Surrogate-model predictions

We ran ML-estimated r²SCAN on migration of the Pt interstitial in zinc-blende BN (q=0) and found that its migration barrier is 1.59 eV.
When W on C's site next to interstitial N in 4H-SiC (space group P63mc) is calculated with estimated HSE (remark: shallow levels aren't counted), the double donor level (2+/+) above Ev is 0.34 eV.
When a complex of interstitial Si and a Be interstitial defect in beta-Si3N4 is calculated with ML-predicted HSE (remark: shallow levels aren't counted), the transition level (0/2−) above Ev is 4.92 eV.
We ran ML-predicted r²SCAN on migration of the Cd interstitial in bixbyite In2O3 (q=+2) and found that its migration barrier is 0.9 eV.
When a complex of a B dopant on an In site and an Al dopant on a Zn site in ZnGaInO4 (space group #10) (an ordered alloy) is calculated with estimated HSE, the binding energy Eb (Fermi energy at the conduction band edge, positive if bound) is 0.13 eV.
When a complex of a Nb dopant on an In site and an Al dopant on an In site in InP is calculated with ML-predicted HSE, the binding energy Eb (Al_In^0 + Nb_In^2+ ⇌ (Al_In–Nb_In)^2+, positive if bound) is -0.06 eV.
When Mg on Zr's site next to Sn on Zr's site in monoclinic ZrO2 (space group P21/c) is calculated with surrogate HSE (remark: shallow levels aren't counted), the transition level (0/2−) above Ev is 1.46 eV.
We ran ML-estimated HSE on a complex of a H interstitial defect and a Zn dopant on a Si site in quartz (SiO2) (space group #154) (remark: shallow levels aren't counted) and found that its donor level (+/0) above Ev is 0.74 eV.
When B on Zn's site next to a vacancy of Zn in zinc-blende ZnS (space group F-43m) is calculated with ML-predicted HSE (remark: shallow levels aren't counted), the transition level (+/−) above Ev is 0.62 eV.
When a complex of a K dopant on a Hf site and a Be dopant on a Zr site in ordered Hf0.5Zr0.5O2 (space group #7) (an ordered alloy) is calculated with ML-HSE, the binding energy Eb (Be_Zr^2- + K_Hf^3- ⇌ (Be_Zr–K_Hf)^5-, positive if bound) is -0.1 eV.
When C on O's site next to O on Ga's site in β-Ga2O3 (space group C2/m) is calculated with ML-HSE, the binding energy Eb (neutral pair from neutral constituents, positive if bound) is 3.99 eV.
We ran ML-HSE on a complex of interstitial Hf and an I dopant on an O site in baddeleyite-type HfO2 and found that its binding energy Eb (neutral pair from neutral constituents, positive if bound) is 1.07 eV.
We ran ML-r²SCAN on Ni migration by the vacancy mechanism in TiC (space group Fm-3m) (rock-salt, on Ti's site, paired with a vacancy of Ti) and found that its migration barrier is 4.72 eV.
We ran ML-predicted r²SCAN on diffusion of the Cu_Zn-V_Zn complex in ZnTe (q=-3) and found that its migration barrier is 1.33 eV.
We ran ML-predicted r²SCAN on migration of the Te interstitial in orthorhombic Si2N2O (q=+2) and found that its migration barrier is 0.98 eV.
We ran ML-HSE on a complex of a N interstitial defect and a Hf dopant on an Al site in sapphire (Al2O3) (remark: shallow levels aren't counted) and found that its acceptor level (0/−) above Ev is 7.22 eV.
We ran ML-predicted HSE on a complex of a H interstitial defect and a Ni dopant on a Sn site in rutile SnO2 (space group #136) (remark: shallow levels aren't counted) and found that its acceptor level (0/−) above Ev is 1.24 eV.
When a complex of a Hf monovacancy and an As dopant on an O site in hafnon (HfSiO4) is calculated with ML-estimated HSE (remark: shallow levels aren't counted), the transition level (+/−) above Ev is 2.6 eV.
We ran estimated HSE on a complex of a Na interstitial defect and substitutional O in Si and found that its binding energy Eb (neutral pair from neutral constituents, positive if bound) is 1.38 eV.
We ran ML-r²SCAN on migration of the Pd interstitial in cuprite Cu2O (q=+2) and found that its migration barrier is 0.61 eV.
When a complex of a F interstitial defect and a Ti dopant on a La site in hexagonal La2O3 (space group #164) is calculated with surrogate HSE, the binding energy Eb (Ti_La^0 + F_i^- ⇌ (Ti_La–F_i)^-, positive if bound) is 0.37 eV.
When F on As's site next to Nb on B's site in cubic BAs (space group F-43m) is calculated with ML-HSE, the binding energy Eb (F_As^+ + Nb_B^+ ⇌ (F_As–Nb_B)^2+, positive if bound) is 1.48 eV.
When a complex of a vanadium interstitial defect and a La dopant on a Ca site in CaF2 (space group #225) is calculated with ML-HSE, the binding energy Eb (La_Ca^0 + vanadium_i^- ⇌ (La_Ca–vanadium_i)^-, positive if bound) is 0.79 eV.
When C on Al's site next to C on O's site in rhombohedral LaAlO3 (space group R-3c) is calculated with estimated HSE (remark: shallow levels aren't counted), the transition level (7+/5+) above Ev is 1.31 eV.
When Cu on Zn's site next to N on Se's site in zinc-blende ZnSe (space group F-43m) is calculated with estimated HSE, the binding energy Eb (Cu_Zn^0 + N_Se^- ⇌ (Cu_Zn–N_Se)^-, positive if bound) is 0.15 eV.
When Cd on In's site next to Sr on Ga's site in CuAu-I ordered InGaAs2 (space group P-4m2) (an ordered alloy) is calculated with ML-HSE (remark: shallow levels aren't counted), the double acceptor level (−/2−) above Ev is 0.42 eV.
We ran ML-predicted HSE on vanadium (V, which isn't a vacancy) on Ge's site next to interstitial N in zinc-blende SiGe (space group F-43m) (an ordered alloy) and found that its binding energy Eb (neutral pair from neutral constituents, positive if bound) is 1.76 eV.
When migration of the As interstitial in tetragonal TiSrO3 (q=+5) is calculated with estimated r²SCAN, the migration barrier is 1.81 eV.
We ran ML-estimated HSE on As on O's site next to Si on O's site in wurtzite ZnO (space group P63mc) and found that its binding energy Eb (neutral pair from neutral constituents, positive if bound) is 1.3 eV.
When a complex of interstitial Ga and a Ge dopant on a Ga site in GaN is calculated with ML-HSE (remark: shallow levels aren't counted), the transition level (2+/0) above Ev is 2.9 eV.
We ran ML-predicted r²SCAN on migration of the Lu interstitial in Ge (q=+1) and found that its migration barrier is 1.48 eV.
When a complex of a Cl interstitial defect and a Nb dopant on an Al site in AlN is calculated with estimated HSE, the binding energy Eb (Nb_Al^2+ + Cl_i^+ ⇌ (Nb_Al–Cl_i)^3+, positive if bound) is -0.83 eV.